Surrogate-model predictions

crystal; method; remark; work of separation per unit area [J m-2]
Ti4O5(100)/Dy(10-10) interface; estimated r2SCAN+rVV10; -; 2.79
PtSi(100)/PtS(100) interface; estimated r2SCAN+rVV10; this method failed a lab check: work of separation; 2.41